Machine-learning estimates (not first-principles results):

| Crystal | Theory | Remark | Formation energy E$_{f}$ [eV atom⁻¹] |
|---|---|---|---|
| amorphous Mg72Y28 oxynitride with 39% N | ML-r2SCAN meta-GGA | a learned potential made the glass | -2.1 |
| amorphous 67.5MgO·27.4La$_{2}$O$_{3}$·5.1SiO$_{2}$ | ML-r2SCAN meta-GGA | a learned potential made the glass | -3.1 |
| a-Ga$_{6}$Si$_{6}$Se$_{88}$ | ML-r2SCAN+D3 | a learned potential made the glass | -0.1 |
| amorphous Si46Al38Fe16 oxynitride with 20% N | ML-r2SCAN meta-GGA | a learned potential made the glass | -2.5 |
| amorphous 90.5SiO$_{2}$·5.3Al$_{2}$O$_{3}$·4.2MgO | ML-r2SCAN meta-GGA | a learned potential made the glass | -2.9 |
| a-Mg$_{12}$Ge$_{22}$As$_{26}$Te$_{4}$S$_{36}$ | ML-r2SCAN+D3 | a learned potential made the glass | -0.3 |
| a-Ga$_{13}$As$_{10}$Se$_{77}$ | ML-r2SCAN+D3 | a learned potential made the glass | -0.1 |
| a-Al$_{11}$Ge$_{29}$As$_{28}$S$_{32}$ | ML-r2SCAN+D3 | a learned potential made the glass | -0.3 |
| amorphous 93SiO$_{2}$·7Sc$_{2}$O$_{3}$ | ML-r2SCAN meta-GGA | a learned potential made the glass | -3.0 |
| a-Si$_{0.8}$Mg$_{0.2}$O$_{1.116}$N$_{0.456}$ | ML-r2SCAN meta-GGA | a learned potential made the glass | -2.3 |
| amorphous 46.7SiO$_{2}$·44.6SrO·8.7Sc$_{2}$O$_{3}$ | ML-r2SCAN meta-GGA | a learned potential made the glass | -3.3 |
| glassy Si0.9Sc0.1OxNy (N/(N+O) = 0.22) | ML-r2SCAN meta-GGA | a learned potential made the glass | -2.5 |
| amorphous 50SiO$_{2}$·38.9SrO·11.1Y$_{2}$O$_{3}$ | ML-r2SCAN meta-GGA | a learned potential made the glass | -3.3 |
| amorphous As17Si7Te76 | ML-r2SCAN+D3 | a learned potential made the glass | 0.1 |
| a-Si$_{0.72}$Ta$_{0.21}$La$_{0.07}$O$_{1.531}$N$_{0.359}$ | ML-r2SCAN meta-GGA | a learned potential made the glass | -2.5 |
| amorphous 40.6Al$_{2}$O$_{3}$·55.1SiO$_{2}$·4.3Ta$_{2}$O$_{5}$ | ML-r2SCAN meta-GGA | a learned potential made the glass | -3.0 |
| amorphous Si53Sc47 oxide | ML-r2SCAN meta-GGA | a learned potential made the glass | -3.2 |
| a-As$_{12}$Sb$_{13}$Te$_{75}$ | ML-r2SCAN+D3 | a learned potential made the glass | 0.1 |
| amorphous Si31Ge16Te46S7 | ML-r2SCAN+D3 | a learned potential made the glass | 0.0 |
| a-Ga$_{15}$Si$_{7}$Se$_{78}$ | ML-r2SCAN+D3 | a learned potential made the glass | -0.2 |
| a-Se$_{95}$S$_{5}$ | ML-r2SCAN+D3 | a learned potential made the glass | 0.1 |
| amorphous P18Si12Ge8S62 | ML-r2SCAN+D3 | a learned potential made the glass | -0.4 |
| amorphous Si78La22 oxynitride with 35% N | ML-r2SCAN meta-GGA | a learned potential made the glass | -2.4 |
| amorphous Ge25Ga11Se64 | ML-r2SCAN+D3 | a learned potential made the glass | -0.3 |